Rough figures, taken from calculations and perturbed at random

approximate HSE06 run on monoclinic ZrO2, F_O-Si_Zr complex finished: transition level for +1/-1 relative to the VBM = 5.07 eV
approximate HSE06 run on α-Al2O3, substitutional C on the O sublattice finished: location of ε(+3/+2) above the valence band edge = 2.55 eV
approximate HSE06 run on β-Ga2O3, N on O's site next to Zn on Ga's site (remark: N_O–Zn_Ga(+1) is lower with its parts further apart; N_O–Zn_Ga(+1) has rearranged away from the named sites; the host may rearrange around N_O–Zn_Ga(+1)) finished: binding energy (positive if they attract) (N_O(+2) + Zn_Ga(-1) → N_O–Zn_Ga(+1)) = 1.11 eV
approximate HSE06 run on 4H-silicon carbide, complex of vanadium at the Si position and P at the Si position finished: E_bind (n-type limit, EF = Ec, positive means attraction) = 0.7 eV
approximate HSE06 run on m-HfO2, Si_Hf-H_i complex finished: pair binding energy for a Fermi level at mid-gap = 0.27 eV
approximate HSE06 run on Hf0.5Zr0.5O2 in hafnia's polar orthorhombic form, with Hf and Zr in alternate (001) planes, titanium replacing a hafnium atom beside a scandium atom occupying a hafnium site finished: transition level above valence band (-1/-2) = 3.42 eV
approximate HSE06 run on ZB GaAs, Ga_As-Ga_As pair finished: binding energy, neutral complex from neutral partners = 0.71 eV